Estimates, from a fitted model

Each compound, then its ML-estimated elastic stiffness constant C11 [gigapascals]
Hf5Si3 is 293
Mn17Si31 is 338
Fe0.658Er0.282O is 227
CeZnAu2 is 125
Sr3Cu2Mn2O5Se2 is 154
K3NaHg3I10 is 22.2
Mo3Sb6.2Se0.8 is 189
Mo3Sb6.59S0.41 is 189
FeSi0.9Ge0.1 is 346
AlTl13Sn3S14 is 33.4
RuSbS4 is 119
Lu2NiSi8 is 211
trigonal Ca0.99Ni0.01O2H2 [P-3m1] is 102
Pb3Mg0.4Ni0.6Nb2O9 is 159
K0.5Cs0.5Cl is 37.9
Cu2.9492Al0.9088Be0.1349Se0.0071 is 152